Surrogate-model predictions

* LaSn3(100)/AgInO2(01-12) interface: surrogate r2SCAN+rVV10 (remark: this method failed a lab check: work of separation) work of interfacial separation 1.45 J/m²
* Au(110)/NbSi2(10-10) interface: surrogate r2SCAN+rVV10 work of interfacial separation 2.83 J/m²
* Mo3Al2C(100)/Rh(100) interface: surrogate r2SCAN+rVV10 work of interfacial separation 4.99 J/m²
* VNi3(101)/SrCl2(111) interface: surrogate r2SCAN+rVV10 (remark: this method failed a lab check: work of separation) work of interfacial separation 0.78 J/m²
* P6/mmm YB2(11-20) on F-43m CdS(100): surrogate r2SCAN+rVV10 (remark: this method failed a lab check: work of separation) work of interfacial separation 1.86 J/m²
* Nb5Si3(110)/HoHg(110) interface: surrogate r2SCAN+rVV10 work of interfacial separation 2.95 J/m²
* Ar(110)/Cu2ZnSnS4(100) interface: surrogate r2SCAN+rVV10 work of interfacial separation 0.15 J/m²
* CuS(0001)/Hf2S(10-10) interface: surrogate r2SCAN+rVV10 work of interfacial separation 2.33 J/m²